Estimated by a model fitted to DFT

P41212 Ti5Si4(100) on Fm-3m Co2MnGa(111) was studied in ML-r2SCAN+rVV10, where its interface separation energy equals 4.7 J/m^2. Within ML-r2SCAN+rVV10, hexagonal MoC(10-11) grown on hexagonal PdTe(0001) is found to have an interface separation energy of 3 J/m^2. Within ML-r2SCAN+rVV10, cubic ScAl3(111) grown on cubic LaP(100) (remark: this method failed a lab check: work of separation) is found to have an interface separation energy of 1.3 J/m^2. Within ML-r2SCAN+rVV10, orthorhombic SiSe2(110) grown on cubic SiGe(110) is found to have an interface separation energy of 0.3 J/m^2. Within ML-r2SCAN+rVV10, orthorhombic perovskite SrRuO3(010) grown on orthorhombic Ir3Si4(100) is found to have an interface separation energy of 3.9 J/m^2. cubic TbHg(110) grown on TiSi2-type RuAl2(101) was studied in ML-r2SCAN+rVV10 (remark: this method failed a lab check: work of separation), where its interface separation energy equals 2.5 J/m^2. hexagonal ZrB2(0001) grown on tetragonal CdGeAs2(110) was studied in ML-r2SCAN+rVV10 (remark: this method failed a lab check: work of separation), where its interface separation energy equals 2.9 J/m^2. orthorhombic Nb2B3(010) grown on CsCl-type TmTl(110) was studied in ML-r2SCAN+rVV10, where its interface separation energy equals 3.1 J/m^2. Within ML-r2SCAN+rVV10, hexagonal Re(0001) grown on fcc Cu(100) is found to have an interface separation energy of 3.9 J/m^2. Within ML-r2SCAN+rVV10, α-Ti3SiC2(10-12) grown on bcc Na(100) is found to have an interface separation energy of 1.2 J/m^2. R-3m KYS2(0001) on P4/nmm LaSF(001) was studied in ML-r2SCAN+rVV10, where its interface separation energy equals 0.3 J/m^2. P42/mnm ZnF2(100) on Cmce P(010) was studied in ML-r2SCAN+rVV10, where its interface separation energy equals 0.3 J/m^2. Within ML-r2SCAN+rVV10, fcc Pb(110) grown on cubic Laves phase ScNi2(110) is found to have an interface separation energy of 2.3 J/m^2. Within ML-r2SCAN+rVV10, P63/mmc PtSn(10-10) on Fm-3m HfC(100) is found to have an interface separation energy of 1.3 J/m^2. Within ML-r2SCAN+rVV10, trigonal PtSe2(0001) grown on cubic VH2(110) is found to have an interface separation energy of 1.1 J/m^2. Within ML-r2SCAN+rVV10, cubic ErSb(100) grown on α-MoB(001) is found to have an interface separation energy of 2.1 J/m^2. rhombohedral LiPb(10-11) grown on tetragonal Nb3Si2(100) was studied in ML-r2SCAN+rVV10, where its interface separation energy equals 2.3 J/m^2. hexagonal PtSb(10-10) grown on hcp Os(10-11) was studied in ML-r2SCAN+rVV10, where its interface separation energy equals 2.9 J/m^2. Within ML-r2SCAN+rVV10, I4/mmm Pt2Si(100) on P6/mmm BaAg5(0001) is found to have an interface separation energy of 2.4 J/m^2. Within ML-r2SCAN+rVV10, cubic ZrC(100) grown on tetragonal Bi2O2Te(103) (remark: this method failed a lab check: work of separation) is found to have an interface separation energy of 1.3 J/m^2. Within ML-r2SCAN+rVV10, monoclinic SrNb2O6(011) grown on orthorhombic RbO(011) is found to have an interface separation energy of 0.7 J/m^2. Within ML-r2SCAN+rVV10, orthorhombic Nb2C(100) grown on orthorhombic AlGaN2(010) [wurtzite (10-10)] (remark: this method failed a lab check: work of separation) is found to have an interface separation energy of 3.7 J/m^2. zircon-type HfSiO4(100) grown on orthorhombic KAs(010) was studied in ML-r2SCAN+rVV10, where its interface separation energy equals 0.5 J/m^2. Within ML-r2SCAN+rVV10, Cmcm NbB(001) on P-6m2 WC(10-11) is found to have an interface separation energy of 4.4 J/m^2. Within ML-r2SCAN+rVV10, hexagonal WC(10-11) grown on ε-Cu15Si4(110) is found to have an interface separation energy of 3.9 J/m^2. orthorhombic Sr2SnS4(100) grown on ferroelectric orthorhombic ZrO2(110) was studied in ML-r2SCAN+rVV10, where its interface separation energy equals 1 J/m^2. Ni(001) on TiO2(101) (rutile structure) was studied in ML-r2SCAN+rVV10 (remark: this method failed a lab check: a work of adhesion's change between two substrates), where its work of interfacial separation per unit area equals 1.7 J/m^2. Within ML-r2SCAN+rVV10, tetragonal VNi3(112) grown on hexagonal NbSi2(0001) is found to have an interface separation energy of 5.2 J/m^2. hexagonal Zr5Ge3(0001) grown on fcc Cu(100) was studied in ML-r2SCAN+rVV10, where its interface separation energy equals 3 J/m^2. Within ML-r2SCAN+rVV10, fcc Pd(110) grown on cubic PbTe(100) (remark: this method failed a lab check: work of separation) is found to have an interface separation energy of 2.1 J/m^2. P63/mmc Pt2Si3(0001) on P6/mmm SrPd5(10-10) was studied in ML-r2SCAN+rVV10, where its interface separation energy equals 4 J/m^2. Within ML-r2SCAN+rVV10, hexagonal Tb(0001) grown on trigonal Hf2N2S(01-11) (remark: this method failed a lab check: work of separation) is found to have an interface separation energy of 2.5 J/m^2.